Estimates from a network trained on simulations (not simulated directly)

Crystal & Space group & Case & Functional & Remark & Result \\
\hline
Fd-3m Ge (110) on top of F-43m BeS (110) & - & - & ML-r2SCAN+rVV10 & this method failed a lab check & work of interfacial separation 0.53 J/m² \\
monoclinic Sc$_{2}$ZrO$_{5}$ & C2/c, #15 & - & ML-r2SCAN & - & r2SCAN-calculated ε$_{inf}$ 4.36 \\
monoclinic Eu$_{3}$Bi$_{9}$Ru$_{6}$Se$_{16}$I$_{2}$ & P2$_{1}$, #4 & - & ML-r2SCAN+rVV10 & - & rigidity modulus 26.7 GPa \\
hexagonal ScTa$_{12}$Ti$_{7}$AlC$_{16}$ & P-6m2, #187 & - & ML-r2SCAN & - & plasma frequency ω$_{p}$ 2.55 eV \\
rhombohedral NaMg$_{4}$P$_{3}$ & R-3m, #166 & - & ML-r2SCAN & - & heat of formation -0.77 eV per atom \\
orthorhombic Cu$_{12}$Ni$_{4}$Ir$_{3}$Pd(010) slab & Pmmm, #47 & - & ML-r2SCAN & - & surface energy per unit area 1.89 J/m² \\
perovskite SmScO$_{3}$ & - & - & ML-r2SCAN, quasi-harmonic to first order & - & mean linear thermal expansion coefficient at room temperature from r2SCAN 7.4 ×10⁻⁶ K⁻¹ \\
Fm-3m Au (111)/Pnma Ca$_{2}$Si (100) & - & - & ML-r2SCAN+rVV10 with HSE06 band edges & this method failed a lab check & electron Schottky barrier 0.55 eV \\
trigonal NaBa$_{2}$C$_{6}$S$_{2}$ & P-3m1, #164 & - & ML-PBEsol & - & ρ(300 K) 17.7 μΩ cm \\
Si3InP5 & C2/m & temperature: 300 & ML-r2SCAN & - & isotope-pure κ$_{ph}$ at room temperature, averaged over directions (BTE, r2SCAN) 6.9 W/(m·K) \\
trigonal Fe$_{2}$NiMoCO$_{10}$(10-10) slab & P321, #150 & - & ML-RPBE & - & ΔE$_{ads}$(CO) at the RPBE level -0.36 eV \\
(001)-oriented As$_{2}$NbS$_{4}$W surface & No. 14 & - & ML-r2SCAN & - & electron work function 5.98 eV \\
bilayer PbSe2 & - & - & ML-r2SCAN+rVV10 & this method failed a lab check & interlayer separation energy 0.336 J/m² \\
a-Si$_{0.55}$Ba$_{0.32}$Y$_{0.13}$O$_{1.62}$ & - & - & ML-r2SCAN+rVV10 & a learned potential made the glass & tensile modulus 60 GPa \\
Pd2As on InP(001) & - & - & ML-r2SCAN & - & interfacial energy 0.38 J/m² \\
Na2Mg3Cd3Si4P10 & R3c & - & ML-r2SCANh & - & ε$_{s}$ 12.7 \\
cubic CaCu$_{2}$In(321) slab & Fm-3m, #225 & - & ML-r2SCAN & - & surface energy per unit area 0.75 J/m² \\
Al (111) on Ti-terminated Ti$_{3}$AlC$_{2}$ (0001) & - & - & ML-r2SCAN+rVV10 & this method failed a lab check & work of separation (WoS) 3.74 J/m² \\
In0.1875Al0.0625Ga0.75As/Al0.5625Ga0.4375As on GaAs(001) & - & - & ML-HSE06 + spin-orbit coupling & this method failed a lab check & conduction-band edge of Al$_{0.5625}$Ga$_{0.4375}$As above that of In$_{0.1875}$Al$_{0.0625}$Ga$_{0.75}$As 0.47 eV \\
Ga$_{3}$Zr in contact with amorphous HfSiO$_{4}$ & - & - & ML-r2SCAN & a learned potential made the glass; this method failed a lab check & effective work function of the metal on the dielectric 4.17 eV \\
monoclinic PtSn(20-3) slab & C2/m, #12 & - & ML-r2SCAN & - & electron work function 4.58 eV \\
NbS contact to diamond (110) & - & - & ML-r2SCAN with HSE06 band edges & this method failed a lab check & electron Schottky barrier 4.04 eV \\
monoclinic ZrTaSi$_{2}$BrS & C2/m, #12 & - & ML-r2SCAN & - & incompressibility 43.8 GPa \\
MnTa5N3 & Cm & (001) surface & ML-r2SCAN & - & r²SCAN adsorption energy of H -0.98 eV \\
InAs–AlP heterointerface (substrate: GaP(001)) & - & - & ML-HSE06 + spin-orbit coupling & this method failed a lab check & conduction-band edge of AlP above that of InAs 0.41 eV \\
ZnSO4 & I-4 & (102) surface & ML-r2SCAN+rVV10 & - & VBM depth below vacuum 8.37 eV \\
monoclinic La$_{2}$Mg$_{10}$In$_{3}$Au$_{6}$ & Cm, #8 & - & ML-r2SCAN & - & rigidity modulus 28.4 GPa \\
HfPd3 on SiGe(001) & - & - & ML-r2SCAN with HSE06 band edges & this method failed a lab check & electron Schottky barrier 0.70 eV \\
monoclinic RbAcTiS$_{4}$ & P2$_{1}$/m, #11 & barium replacing rubidium (Ba$_{Rb}$), in the growth that favours it most & ML-r2SCAN+rVV10 with HSE06 band edges & further charges may be stable & formation energy for E$_{F}$ in the middle of the band gap -0.13 eV \\
orthorhombic Sr$_{6}$Mg$_{7}$Sc$_{2}$Cu$_{3}$Ni$_{3}$N$_{4}$ & Immm, #71 & - & ML-r2SCAN & - & estimated band gap E$_{g}$ 0.00 eV \\
Cd$_{3}$Pt in contact with amorphous SiO$_{2}$ & - & - & ML-r2SCAN & a learned potential made the glass; this method failed a lab check & effective work function of the metal on the dielectric 3.78 eV \\
Ta3Mn7Ir3Rh7 & Cmce & - & ML-r2SCAN, quasi-harmonic to first order & - & mean linear thermal expansion coefficient at room temperature from r2SCAN 8.7 ×10⁻⁶ K⁻¹ \\